Machine-learning estimates, not calculations

- monoclinic HfO2, S_O-Cr_i complex: ML-HSE06 complex binding energy for total charge +8 -2.55 eV
- 4H-SiC, phosphorus replacing a carbon atom next to substitutional platinum on the silicon sublattice: surrogate HSE06 binding energy (positive if they attract) (P_C(+1) + Pt_Si(0) → P_C–Pt_Si(+1)) 0.56 eV